| Formula | Space group | System | Theory | Remark | Result |
|---|---|---|---|---|---|
| ordered K₁.₇₅Rb₀.₂₅MnTe | No. 215 | neutral tellurium vacancy (V_Te), Te-rich conditions | ML-r²SCAN+rVV10 | - | formation energy E_f 4.43 eV |
| crystalline Ta₃NbN₄/a-HfO₂ interface | - | - | ML-r2SCAN | a learned potential made the glass | work of separation W_sep without relaxation 1.40 J/m2 |
| In0.1875Al0.8125As/In0.6875Al0.3125As0.625P0.375 on InP(001) | - | - | ML-HSE06 + SOC | this method failed a lab check | valence band offset Ev(In₀.₁₈₇₅Al₀.₈₁₂₅As) − Ev(In₀.₆₈₇₅Al₀.₃₁₂₅As₀.₆₂₅P₀.₃₇₅) -0.04 eV |
| Hf8Te4Se3O9 | P42/m | - | ML-r²SCAN+rVV10 | - | rigidity modulus 47.2 GPa |
| IrGeTe | No. 14 | tellurium vacancy (V_Te), growth conditions giving the lowest defect formation energy | ML-r²SCAN with HSE06 band edges | further charges may be stable | formation energy with the Fermi level at midgap 3.03 eV |
| V3Ti on amorphous SiO2 | - | - | ML-r2SCAN | a learned potential made the glass | work of separation W_sep without relaxation 2.89 J/m2 |
| a-Mn₂₉Si₃₃Te₂₃S₁₅ (at.%) | - | - | ML-r²SCAN+rVV10 | a learned potential made the glass | mass density ρm 4.14 g cm⁻³ |
| CeOSe | No. 2 | - | ML-HSE06+D3 | without LO-TO splitting | top zone-centre optical mode 481 cm^-1 |
| R-3m KPrO2(10-14) on Fd-3m Lu2Sn2O7(110) | - | - | ML-r²SCAN+rVV10 | this method failed a lab check | interfacial work of separation 1.23 J/m2 |
| Zn₃BeTe₄ | No. 121 | - | ML-HSE06 | - | electronic dielectric constant 7.22 |
| Ruddlesden–Popper Sr₃Ru₂O₇ | No. 68 | - | ML-r2SCAN | - | rigidity modulus 66 GPa |
| AgAlTe2 | I-42d | Ge on Al's site, in the growth that favours it most | ML-r²SCAN+rVV10 with HSE06 band edges | further charges may be stable | formation energy with the Fermi level at midgap 0.79 eV |
| RaAu2SiS4 | I222 | - | ML-r2SCAN | - | r2SCAN electronic dielectric constant 5.67 |
| (1 1 0) AcPS₄ surface | No. 14 | from the bulk band edges | ML-r²SCAN+rVV10 | - | ionisation energy 6.50 eV |
| Zr (0001) coating on Ti-terminated Ti₃AlC₂ (0001) | - | - | ML-r²SCAN+rVV10 | this method failed a lab check | interfacial work of separation 3.90 J/m2 |
| Na₆Li₃GdDy₂S₉ | No. 2 | - | ML-r2SCAN | 4f levels left out | estimated band-gap energy 2.95 eV |